ML estimates for possibly hypothetical materials.

ML-r2SCAN+U predicts that Ti2SiO4 in Fd-3m (at 300 K) has a heat-capacity-weighted anharmonic linewidth (% of frequency) of 0.91.
ML-r2SCAN+rVV10 predicts that Ag2MgSnS4 in I-42m (evaluated at temperature T = 300 K) has a heat-capacity-weighted anharmonic linewidth (% of frequency) of 5.09.
ML-r2SCAN+rVV10 gives Sr2MgAs2 in Cmc2_1 (evaluated at temperature T = 300 K) a heat-capacity-weighted anharmonic linewidth (% of frequency) of 1.21.
ML-r2SCAN+rVV10 predicts that K2Ag2HfTe4 in C222 (evaluated at temperature T = 300 K) has a heat-capacity-weighted anharmonic linewidth (% of frequency) of 6.28.
ML-r2SCAN+U gives SrEr2NiO5 in Immm (evaluated at temperature T = 300 K) a heat-capacity-weighted anharmonic linewidth (% of frequency) of 5.80.
ML-DFT (r2SCAN) gives stannite Cu2MgSnSe4 (evaluated at temperature T = 300 K) a heat-capacity-weighted anharmonic linewidth (% of frequency) of 2.84.
ML-DFT (r2SCAN) gives Na6AlGaS6 in P-4m2 (evaluated at temperature T = 300 K) a heat-capacity-weighted anharmonic linewidth (% of frequency) of 5.57.
ML-r2SCAN+rVV10 gives RaBrCl in Pnma (evaluated at temperature T = 300 K) a heat-capacity-weighted anharmonic linewidth (% of frequency) of 4.88.
ML-r2SCAN+rVV10 gives SnCaTe2 in P4/mmm (evaluated at temperature T = 300 K) a heat-capacity-weighted anharmonic linewidth (% of frequency) of 4.00.
ML-DFT (r2SCAN) predicts that CoGa2Se4 in P-42m (evaluated at temperature T = 300 K) has a heat-capacity-weighted anharmonic linewidth (% of frequency) of 0.63.
ML-DFT (r2SCAN) predicts that HfZrRh2Sb2 in R3m (evaluated at temperature T = 300 K) has a heat-capacity-weighted anharmonic linewidth (% of frequency) of 0.40.
ML-r2SCAN+rVV10 gives BaTb2Te4 in Pnma (evaluated at temperature T = 300 K) a heat-capacity-weighted anharmonic linewidth (% of frequency) of 1.45.
ML-r2SCAN+rVV10 gives RhAsS4 in P-1 (evaluated at temperature T = 300 K) a heat-capacity-weighted anharmonic linewidth (% of frequency) of 0.90.
ML-DFT (r2SCAN) gives Li2TiAg4GeTe7 in I-42m (evaluated at temperature T = 300 K) a heat-capacity-weighted anharmonic linewidth (% of frequency) of 6.14.
ML-DFT (r2SCAN) gives BaY4Pd2PbO10 in Cc (evaluated at temperature T = 300 K) a heat-capacity-weighted anharmonic linewidth (% of frequency) of 3.66.
ML-DFT (r2SCAN) predicts that SrTiOF4 in Pbcm (evaluated at temperature T = 300 K) has a heat-capacity-weighted anharmonic linewidth (% of frequency) of 5.26.